{"compound": "WGa8N3", "space_group": "C2/m", "method": "ML-r²SCAN+rVV10", "remark": "probably metallic, and in good metals electrons carry most of the heat", "lower limit of lattice thermal conductivity [W/(m·K)]": 0.89}
{"compound": "NbTiSi", "space_group": "Cmcm", "method": "ML-r2SCAN", "remark": "probably metallic, and in good metals electrons carry most of the heat", "lower limit of lattice thermal conductivity [W/(m·K)]": 1.30}